I4/mmm TiAl3(101) on R-3m AgScO2(01-12)
functional: ML-r²SCAN+rVV10
remark: this method failed a lab check
work of separation per unit area: 2.31 J/m2

LaMg3(111)/LaGa2(0001)
functional: ML-r²SCAN+rVV10
remark: this method failed a lab check
work of separation per unit area: 2.54 J/m2

Ni3N(0001)/tetragonal BaTiO3(210)
functional: ML-r²SCAN+rVV10
remark: this method failed a lab check
work of separation per unit area: 1.61 J/m2

F-43m ErAuSn(110) on C2/c CaAl4O7(11-1)
functional: ML-r²SCAN+rVV10
remark: this method failed a lab check
work of separation per unit area: 1.65 J/m2

Mg2Ge(110)/Sr3Sn2O7(100)
functional: ML-r²SCAN+rVV10
remark: this method failed a lab check
work of separation per unit area: 0.91 J/m2

Im-3m Na(100) on Fm-3m CaSe(100)
functional: ML-r²SCAN+rVV10
remark: this method failed a lab check
work of separation per unit area: 0.35 J/m2

MgAu(110)/AgScO2(0001)
functional: ML-r²SCAN+rVV10
remark: this method failed a lab check
work of separation per unit area: 2.20 J/m2

Pm-3n Nb3Au(111) on P-3m1 Hf2N2S(0001)
functional: ML-r²SCAN+rVV10
remark: this method failed a lab check
work of separation per unit area: 2.83 J/m2

LuMg(110)/TiO2(110) [P4_2/mnm]
functional: ML-r²SCAN+rVV10
remark: this method failed a lab check
work of separation per unit area: 3.00 J/m2

PrCd(111)/Li2S(110), lattice match 2
functional: ML-r²SCAN+rVV10
remark: this method failed a lab check
work of separation per unit area: 0.89 J/m2

NaF(100)/Ge(111), lattice match 2
functional: ML-r²SCAN+rVV10
remark: this method failed a lab check
work of separation per unit area: 0.31 J/m2

Im-3m Nb(110) on Cmc21 Si2N2O(110), fit 3
functional: ML-r²SCAN+rVV10
remark: this method failed a lab check
work of separation per unit area: 2.60 J/m2

K3OI(100)/Bi12SiO20(100)
functional: ML-r²SCAN+rVV10
remark: this method failed a lab check
work of separation per unit area: 1.44 J/m2

P-3m1 BaMg2P2(0001) on P63/mmc BaNiO3(11-20)
functional: ML-r²SCAN+rVV10
remark: this method failed a lab check
work of separation per unit area: 1.38 J/m2

LaCuOSe(102)/Na3P(0001)
functional: ML-r²SCAN+rVV10
remark: this method failed a lab check
work of separation per unit area: 0.78 J/m2

I-42d CdSiAs2(101) on R-3m SmSI(0001)
functional: ML-r²SCAN+rVV10
remark: this method failed a lab check
work of separation per unit area: 0.15 J/m2